Machine-learning estimates for possibly hypothetical materials (not simulated directly)

the BeS(111)B/ZrSe3(001) interface, lattice match 2 was studied in ML-r2SCAN+rVV10 with HSE06 band edges, where its ΔEv (BeS relative to ZrSe3) equals -0.06 eV.
Within ML-rev-vdW-DF2, Hf3H2S2 (I-4m2) is found to have a predicted band gap Eg of 0.00 eV.